Ag(H2TeO3)(HTeO3) (space group Pc); ML-r2SCAN meta-GGA; electron polaron binding 227 meV
BMgO5P (space group P3_121); ML-r2SCAN meta-GGA; electron polaron binding 194 meV
YScAl2O6 (space group P21); ML-r2SCAN meta-GGA; electron polaron binding 380 meV
Cd3HgS4 (space group Pmn2_1); ML-r2SCAN meta-GGA; electron polaron binding 16 meV
HfO5Se (space group Pbam); ML-r2SCAN meta-GGA; electron polaron binding 213 meV
Ba4GeN4 (space group Pnma); ML-r2SCAN meta-GGA; electron polaron binding 68 meV
F12V2Zn (space group P-1); ML-r2SCAN+rVV10 and r2SCAN; electron polaron binding 360 meV
Ag3LaS3 (space group R-3); ML-r2SCAN meta-GGA; electron polaron binding 28 meV